Surrogate-model predictions

Formula, Method, Remark, Ideal work of separation [J m⁻²]
Pu2C3-type yttrium sesquicarbide (110)/cubic silver oxide (110) stack, estimated r2SCAN+rVV10, this method failed a lab check: work of separation, 4.39
Fm-3m SnF3(110) on Fm-3m PbS(110), estimated r2SCAN+rVV10, -, 0.48
hexagonal tungsten carbide (101̄0)/rhombohedral KTbS₂(0001) stack, estimated r2SCAN+rVV10, this method failed a lab check: work of separation, 0.42
R-3m Cs2O(0001) on Pbcm PbO(100), estimated r2SCAN+rVV10, -, 0.28
tetragonal Y₂BiO₂(001)/rhombohedral Ba₃Nb₂O₈(011̄2) stack, estimated r2SCAN+rVV10, this method failed a lab check: work of separation, 1.08
tetragonal CZTSe(100)/cubic potassium magnesium fluoride (110) stack, estimated r2SCAN+rVV10, -, 0.39
cubic titanium nitride (100)/rhombohedral nickel chloride (0001) stack, estimated r2SCAN+rVV10, this method failed a lab check: work of separation, 0.6
Heusler Co₂MnGe(100)/tetragonal dimolybdenum boride (211) stack, estimated r2SCAN+rVV10, -, 4.93
monoclinic Nb₂Se₃(101̄)/hexagonal BaAg₅(112̄1) stack, estimated r2SCAN+rVV10, -, 1.01
tetragonal V₈N(100)/cubic YIr₂(110) stack, estimated r2SCAN+rVV10, -, 5.19
La-terminated lanthanum oxyorthosilicate (010) with a silver(111) overlayer, estimated r2SCAN+rVV10, this method failed a lab check: a work of adhesion's change between two substrates, 0.88
C2/m CuAl(001) on P42/ncm AuBr(001), estimated r2SCAN+rVV10, this method failed a lab check: work of separation, 0.68
orthorhombic La₃TaO₇(100)/cubic iron disulfide (100) stack, estimated r2SCAN+rVV10, -, 0.71
Sc-terminated scandium diboride (112̄1) with a Pt₃Sn(111) overlayer, estimated r2SCAN+rVV10, "this method has passed no lab check, and failed one on pairs that react", 3.42
cubic cadmium telluride (110)/scheelite-type hafnium germanate (001) stack, estimated r2SCAN+rVV10, -, 0.28
Ama2 Sr2SnS4(010) on P4mm BaTiO3(110), estimated r2SCAN+rVV10, -, 1.12
P63/mmc Cr2AlC(0001) on Cmcm NbB(010), estimated r2SCAN+rVV10, -, 4.97
Y(0001) on Ta-ended Ta2N(10−11) (ε-Fe2N structure), estimated r2SCAN+rVV10, "this method has passed no lab check, and failed one on pairs that react", 3.55
rosiaite-type lead metaantimonate (101̄2)/orthorhombic Na₃AgO₂(001) stack, estimated r2SCAN+rVV10, -, 1.62
Fm-3m Rb2TeCl6(110) on R-3m SrZrN2(10-14), estimated r2SCAN+rVV10, -, 0.76
tetragonal Y₂BiO₂(001)/cubic vanadium nitride (100) stack, estimated r2SCAN+rVV10, -, 1.99
trigonal Ti₃O(0001)/hexagonal molybdenum ditelluride (0001) stack, estimated r2SCAN+rVV10, this method failed a lab check: work of separation, 1.88
tetragonal lead titanate (100)/monoclinic alumina(100) stack, estimated r2SCAN+rVV10, -, 2.05
Im-3m Fe(111) on Fm-3m Pd(110), estimated r2SCAN+rVV10, -, 4.02